At the ML-r²SCAN level, tetragonal potassium hexafluoroyttrate (space group I4/mmm) shows a conduction-band effective mass of 0.63 mₑ.
At the ML-r²SCAN level, orthorhombic P4PtTe3 (space group Amm2) shows a shear modulus of elasticity of 16.3 GPa.